Surrogate-model predictions

I4/mcm Ni2B(101) on I41/amd LuVO4(110)
functional: surrogate r2SCAN+rVV10
remark: this method failed a lab check: work of separation
ideal work of separation (W_sep): 1.09 J m⁻²